Calculated results with some random noise added

{"formula": "alpha-Al2O3", "case": "zinc substituting for aluminum beside substitutional nitrogen on the oxygen sublattice", "xc": "approximate HSE06", "remark": "the host may rearrange around N_O–Zn_Al(+3)", "transition level above valence band (+3/+2) [eV]": 0.89}
{"formula": "rhombohedral LaAlO3", "case": "V_La defect next to the O monovacancy", "xc": "approximate HSE06", "transition level for +1/0 relative to the VBM [eV]": 0.08}
{"formula": "Ga2O3", "sg": "C2/m", "case": "Y migration by the vacancy mechanism, β-phase, on Ga's site, paired with a vacancy of Ga, charge -3", "xc": "approximate r2SCAN", "remark": "r2SCAN's barrier changed by +0.34 eV from the smaller supercell to the larger, so it may not be converged in the cell's size; In r2SCAN a form with the empty site further from the guest, or the host further rearranged, lies up to 0.2 eV below the lowest compact form", "energy barrier for diffusion (excluding formation) (along [0 1 0]) [eV]": 1.88}
{"formula": "rhombohedral YOF", "case": "vacancy-mediated B_Y (V_Y partner) carrying total charge -3", "xc": "approximate r2SCAN", "remark": "The lowest form's or the saddle's largest moves, in the smaller cell and then in HSE06, add up to over 0.8 Å, so HSE06's value is less sure", "kinetic barrier to long-range diffusion (within the (0 0 1) plane) [eV]": 3.03}
{"formula": "hafnon (HfSiO4)", "case": "Ti_Hf substitutional defect immediately neighbouring a vacancy left by a missing Hf atom", "xc": "approximate HSE06", "remark": "the host may rearrange around Ti_Hf–v_Hf(+2); the host may rearrange around Ti_Hf–v_Hf(+1)", "(+2/+1) level measured from the valence band maximum [eV]": 0.93}
{"formula": "wurtzite ZnO", "case": "In_Zn substitutional defect adjacent to an empty O lattice site", "xc": "approximate HSE06", "complex binding energy, In_Zn(+1) + v_O(+2) → In_Zn–v_O(+3) [eV]": -0.98}
{"formula": "monoclinic HfO2", "case": "S replacing an O atom paired with a Sn_Hf substitution", "xc": "approximate HSE06", "remark": "the host may rearrange around S_O–Sn_Hf(+6); S_O–Sn_Hf(+6) may not be converged; the host may rearrange around S_O(+6); S_O(+6) may not be converged; a level of S_O–Sn_Hf may be missing", "binding energy associated with S_O(+6) + Sn_Hf(0) → S_O–Sn_Hf(+6) [eV]": 0.59}
{"formula": "rutile GeO2", "case": "mobile interstitial Br carrying total charge -1", "xc": "approximate HSE06", "energy barrier for diffusion (excluding formation) (in all three dimensions) [eV]": 1.14}
{"formula": "2H-WS2", "case": "complex of an empty W lattice site and Ta occupying one W site at nearest-neighbour separation", "xc": "approximate HSE06", "Fermi-level-dependent binding energy at the valence band's top [eV]": 0.42}
{"formula": "c-Si", "case": "Na atom at an interstitial site beside a Pt atom occupying a Si site", "xc": "approximate HSE06", "energy of the +2/+1 transition above the valence band top [eV]": -0.07}
{"formula": "bixbyite In2O3", "sg": "Ia-3", "case": "first-neighbour pair formed by Mg at a site normally held by In and Si substituting for In", "xc": "approximate HSE06", "defect-pair binding energy for Mg_In(-1) + Si_In(+1) → Mg_In–Si_In(0) [eV]": 0.26}
{"formula": "wurtzite GaN", "case": "V_Ga-V_N pair", "xc": "approximate HSE06", "stabilization energy of the pair in v_Ga(-2) + v_N(+1) → v_Ga–v_N(-1) [eV]": 2.82}
{"formula": "alpha-quartz SiO2", "case": "C_Si-Hf_Si complex", "xc": "approximate HSE06", "remark": "C_Si–Hf_Si can rearrange into a lower defect", "(+1/0) level measured from the valence band maximum [eV]": 0.78}
{"formula": "zinc-blende InP", "sg": "F-43m", "case": "Mg at an In site paired with a N_P substitution", "xc": "approximate HSE06", "stabilization energy of the pair in Mg_In(-1) + N_P(0) → Mg_In–N_P(-1) [eV]": -0.24}
{"formula": "TiO2", "case": "Y_Ti–V_Ti pair carrying total charge -5, anatase", "xc": "approximate HSE06", "remark": "The guest and the vacancy have formal charges of one sign, so they may repel, and be kept together only by the definition", "long-range migration barrier (along [0 1 0]) [eV]": 1.85}
{"formula": "Hf0.5Zr0.5O2 in hafnia's polar orthorhombic form, with Hf and Zr in alternate (001) planes", "case": "vacancy on the O site next to a V_Zr vacancy", "xc": "approximate HSE06", "remark": "the host may rearrange around v_O–v_Zr(+2); a lower state of v_O–v_Zr(+2) may be missing; the host may rearrange around v_O–v_Zr(+1)", "ε(+2/+1) above the valence band maximum [eV]": 1}
{"formula": "CuAu-type InGaAs2", "case": "single Te atom replacing As next to the V_As defect, an ordered alloy", "xc": "approximate HSE06", "complex binding energy, Te_As(+1) + v_As(+1) → Te_As–v_As(+2) [eV]": 0.23}
{"formula": "monoclinic ZrO2", "sg": "P21/c", "case": "nearest-neighbour configuration of Nb substituting for Zr and F on the O sublattice", "xc": "approximate HSE06", "energy released by the reaction F_O(+1) + Nb_Zr(-1) → F_O–Nb_Zr(0) [eV]": 0.7}
{"formula": "4H-SiC", "case": "F_C-V_C pair", "xc": "approximate HSE06", "(+1/0) level measured from the valence band maximum [eV]": 1.83}
{"formula": "cubic BN", "case": "Be occupying one B site and Be at a site normally held by B side by side", "xc": "approximate HSE06", "remark": "a level of Be_B–Be_B(0) may be missing", "binding energy (positive if they attract) (between neutral defects) [eV]": 1.36}
{"formula": "β-Si3N4", "case": "B on Si's site next to P on Si's site", "xc": "approximate HSE06", "remark": "some electrons of B_Si–P_Si(-4) may be the host's own; B_Si–P_Si(-4) may not be converged; some electrons of P_Si(-3) may be the host's own", "binding energy of the complex formed via B_Si(-1) + P_Si(-3) → B_Si–P_Si(-4) [eV]": -0.66}
{"formula": "W", "case": "Ge_W with a neighbouring V_W, bcc", "xc": "approximate r2SCAN", "rate-limiting migration barrier (in all three dimensions) [eV]": 2.45}
{"formula": "orthorhombic Si2N2O", "case": "first-neighbour pair formed by F at a site normally held by O and substitutional P on the Si site", "xc": "approximate HSE06", "position of the 0/-2 level above the VBM [eV]": 4.97}
{"formula": "C-type Y2O3", "case": "Ge_Y-V_O pair", "xc": "approximate HSE06", "binding energy (positive if they attract) (Ge_Y(+1) + v_O(+2) → Ge_Y–v_O(+3)) [eV]": 0.48}